Machine-learning estimates, not calculations

periclase (MgO), complex formed by calcium incorporated on the magnesium sublattice and rhenium incorporated on the magnesium sublattice
functional: ML-estimated hybrid DFT (HSE06)
binding energy (positive if they attract) (Fermi level at the valence band's top): -0.05 eV

diamond-cubic Ge (No. 227), complex formed by silicon on a lattice site and an iron interstitial
functional: ML-hybrid DFT (HSE06)
remark: shallow levels aren't counted
transition level above valence band (+1/0): 0.46 eV

α-quartz SiO2, complex formed by a potassium interstitial and a sodium interstitial
functional: surrogate hybrid DFT (HSE06)
binding energy (positive if they attract) (K_i(+1) + Na_i(+1) → K_i–Na_i(+2)): -0.96 eV

diamond-cubic Si, rhenium interstitial migration, q=+2
functional: ML-estimated DFT (r2SCAN)
migration barrier: 1.23 eV

monoclinic Ga2O3, complex formed by germanium incorporated on the gallium sublattice and strontium incorporated on the gallium sublattice
functional: ML-estimated hybrid DFT (HSE06)
binding energy (positive if they attract) (Ge_Ga(+1) + Sr_Ga(-1) → Ge_Ga–Sr_Ga(0)): 0.48 eV

wurtzite AlN, V_N-mediated O_N diffusion, q=0
functional: surrogate DFT (r2SCAN)
migration barrier: 5.05 eV

baddeleyite-type HfO2, complex formed by a copper interstitial and a copper interstitial
functional: estimated hybrid DFT (HSE06)
remark: shallow levels aren't counted
transition level above valence band (0/-2): 5.13 eV

tetragonal ZrO2, titanium interstitial migration, q=+4
functional: ML-hybrid DFT (HSE06)
migration barrier: 2.5 eV

bixbyite Y2O3, V_Y-mediated Cd_Y diffusion, q=-4
functional: ML-hybrid DFT (HSE06)
migration barrier: 2.38 eV

3C-SiC, manganese interstitial migration, q=+3
functional: ML-estimated hybrid DFT (HSE06)
migration barrier: 3.27 eV

zircon-type HfSiO4, palladium interstitial migration, q=+3
functional: ML-estimated DFT (r2SCAN)
migration barrier: 0.88 eV

cubic In2O3, complex formed by barium incorporated on the indium sublattice and silicon incorporated on the indium sublattice
functional: estimated hybrid DFT (HSE06)
remark: shallow levels aren't counted
transition level above valence band (+1/0): 0.81 eV

zircon (ZrSiO4), complex formed by magnesium incorporated on the silicon sublattice and manganese incorporated on the zirconium sublattice
functional: ML-estimated hybrid DFT (HSE06)
remark: shallow levels aren't counted
transition level above valence band (-3/-4): 4.7 eV

rhombohedral LaAlO3, complex formed by fluorine incorporated on the oxygen sublattice and magnesium incorporated on the lanthanum sublattice
functional: surrogate hybrid DFT (HSE06)
remark: shallow levels aren't counted
transition level above valence band (+2/+1): 0.16 eV

hexagonal La2O3, complex formed by carbon incorporated on the lanthanum sublattice and interstitial oxygen
functional: estimated hybrid DFT (HSE06)
remark: shallow levels aren't counted
transition level above valence band (-1/-3): 4.27 eV

zinc-blende InP (No. 216), complex formed by rhenium incorporated on the indium sublattice and tungsten incorporated on the indium sublattice
functional: ML-predicted hybrid DFT (HSE06)
remark: shallow levels aren't counted
transition level above valence band (+3/+2): 0.44 eV

α-SnO (No. 129), complex formed by manganese incorporated on the tin sublattice and scandium incorporated on the tin sublattice
functional: ML-predicted hybrid DFT (HSE06)
binding energy (positive if they attract) (Mn_Sn(+1) + Sc_Sn(-1) → Mn_Sn–Sc_Sn(0)): 0.44 eV

wurtzite GaN, complex formed by aluminum incorporated on the gallium sublattice and molybdenum incorporated on the gallium sublattice
functional: ML-hybrid DFT (HSE06)
remark: shallow levels aren't counted
transition level above valence band (+2/+1): 1.52 eV

zinc-blende GaP, palladium interstitial migration, q=+2
functional: surrogate hybrid DFT (HSE06)
migration barrier: 0.8 eV

rutile TiO2, V_Ti-mediated Mn_Ti diffusion, q=-3
functional: ML-estimated hybrid DFT (HSE06)
migration barrier: 2.16 eV

zinc-blende ZnSe, tantalum interstitial migration, q=+2
functional: ML-estimated DFT (r2SCAN)
migration barrier: 1.37 eV

2H-WSe2 (P63/mmc), Be on W's site next to Ga on W's site
functional: estimated hybrid DFT (HSE06)
binding energy (positive if they attract) (Be_W(-1) + Ga_W(-1) → Be_W–Ga_W(-2)): 0.35 eV

ordered Hf0.5Zr0.5O2 (No. 7), complex formed by rhenium incorporated on the zirconium sublattice and sulfur incorporated on the oxygen sublattice, long-range-ordered alloy
functional: surrogate hybrid DFT (HSE06)
remark: shallow levels aren't counted
transition level above valence band (-2/-3): 5.11 eV

antiferrodistortive SrTiO3, complex formed by phosphorus incorporated on the strontium sublattice and a titanium vacancy
functional: ML-hybrid DFT (HSE06)
binding energy (positive if they attract) (P_Sr(+1) + v_Ti(-4) → P_Sr–v_Ti(-3)): 0.68 eV